ML-DFT (r2SCAN) gives Ti4GaGe (P-6, no. 174) a plasma frequency of 2.56 eV.

ML-r2SCAN+rVV10 predicts that RaSrTa2Ag2S8 (P-1, no. 2) has an enthalpy of formation of -1.30 eV per atom.

ML-r2SCAN+rVV10 predicts that a-Ga21Nb11Se49Te19 (remark: a learned potential made the glass) has a per-atom formation energy of -0.47 eV per atom.

ML-r2SCAN+rVV10 predicts that La4Sb2AsTe (P2/m) has a predicted bandgap energy of 0.00 eV.